Ti4InC2P (P-6m2) by ML-r2SCAN meta-GGA → vl 7.48 km s⁻¹
Zr6Bi4SbCN2 (Cmc21, #36) by ML-r2SCAN meta-GGA → plasmonic figure of merit −ε′/ε″ at 633 nm 0.00
Mg5PdAg2 (Pbam, #55) by ML-r2SCAN meta-GGA → lowest-energy plasmon 9.4 eV
YSc3Co3Ge3Rh2 (Cmmm) by ML-r2SCAN meta-GGA → magnitude of the spin polarization at the Fermi level 0.3 %
Ba3Mg2Hf7 (R-3m, #166) by ML-r2SCAN meta-GGA → stiffness matrix element C44 24.5 GPa
orthorhombic SiSe2(110)/trigonal MgBr2(0001) stack by ML-r²SCAN+rVV10 → interface dipole potential 0.05 eV
Pd2Pt2Sn (C2/m, #12) by ML-r2SCAN meta-GGA → σ_abs/V for a small spherical nanoparticle in water at λ = 400–700 nm 19.1 μm²/μm³
Se2PtIn8 (P4/mmm, #123) by ML-r2SCAN meta-GGA → Fermi-level density of states g(EF) in the presence of SOC 0.352 per eV per atom
OsIr3 (Pmmn, #59) by ML-r2SCAN meta-GGA (remark: probably metallic, and in good metals electrons carry most of the heat) → minimum lattice thermal conductivity 1.08 W/mK
Ra6Te5F (C2/m, #12) by ML-r²SCAN+rVV10 → absorptive part of the interband relative permittivity at 1.5 eV 0.194
RbMnP (P4/nmm, #129) by ML-r2SCAN meta-GGA → ZPE 30.3 meV per atom
K2SnCl6 (P4/mnc, #128) by ML-r²SCAN+rVV10 → energy of the next conduction band above the lowest one 0.87 eV